Estimated by a model fitted to DFT

## wurtzite BeO in P63mc, Se on O's site next to Se on O's site
ML-estimated HSE06 results
remark: shallow levels aren't counted
transition level above valence band (+1/0): 2.41 eV

## polar orthorhombic hafnium(IV) oxide in Pca2_1, Zr_Hf–S_O pair
ML-estimated HSE06 results
remark: shallow levels aren't counted
transition level above valence band (+4/+2): 1.42 eV

## β-gallium sesquioxide in C2/m, Zr_Ga–Mo_Ga pair
surrogate HSE06 results
remark: shallow levels aren't counted
transition level above valence band (+2/+1): 2.76 eV

## molybdenite (moly disulfide) in P6_3/mmc, Ti_Mo–Sn_Mo pair
surrogate HSE06 results
remark: shallow levels aren't counted
transition level above valence band (0/-1): 0.07 eV

## α-Al2O3 in R-3c, Hf on Al's site next to interstitial Li
surrogate HSE06 results
remark: shallow levels aren't counted
transition level above valence band (+1/0): 6.17 eV

## wurtzite aluminium nitride, Hf_Al–Cl_N pair
estimated HSE06 results
remark: shallow levels aren't counted
transition level above valence band (+1/0): 4.98 eV

## cubic calcium difluoride, Cr_i–P_Ca pair
ML-HSE06 results
remark: shallow levels aren't counted
transition level above valence band (+2/+1): 5.04 eV

## hafnium(IV) silicate in I4_1/amd, Sr_Hf–Al_Si pair
ML-estimated HSE06 results
remark: shallow levels aren't counted
transition level above valence band (0/-1): 0.8 eV

## wurtzite GaN in P63mc, Be on Ga's site next to interstitial Co
estimated HSE06 results
remark: shallow levels aren't counted
transition level above valence band (+2/+1): 0.64 eV

## low quartz (silicon(IV) oxide), C_i–C_Si pair
estimated HSE06 results
remark: shallow levels aren't counted
transition level above valence band (0/-1): 5.92 eV

## cubic Sc2O3 in Ia-3, interstitial Be next to interstitial Sc
ML-estimated HSE06 results
remark: shallow levels aren't counted
transition level above valence band (0/-1): 5.38 eV

## 4H-SiC in P63mc, Ga on C's site next to S on C's site
surrogate HSE06 results
remark: shallow levels aren't counted
transition level above valence band (0/-1): 3.05 eV

## indium gallium zinc oxide in P2/m, Li_i–Cr_i pair, alloy in an ordered configuration
ML-estimated HSE06 results
remark: shallow levels aren't counted
transition level above valence band (+3/+2): 1.64 eV

## rhombohedral lanthanum aluminium oxide in R-3c, W_La–C_La pair
surrogate HSE06 results
remark: shallow levels aren't counted
transition level above valence band (-4/-5): 5.22 eV

## hexagonal lanthanum sesquioxide, Cu_i–Ga_La pair
estimated HSE06 results
remark: shallow levels aren't counted
transition level above valence band (+1/-1): 4.13 eV

## 2H-WSe2 in P63/mmc, Cl on Se's site next to Zn on W's site
surrogate HSE06 results
remark: shallow levels aren't counted
transition level above valence band (0/-1): 0.33 eV

## B1 magnesium monoxide, Ti_Mg–P_Mg pair
ML-HSE06 results
remark: shallow levels aren't counted
transition level above valence band (+5/+4): 2.1 eV

## c-elemental silicon, Ti_Si–Pd_Si pair
ML-predicted HSE06 results
remark: shallow levels aren't counted
transition level above valence band (+1/0): 0.31 eV